# Properties predicted by machine learning

1. ScZrGe (P4/nmm), (104) facet: ML-r2SCAN surface energy 1.5 J/m²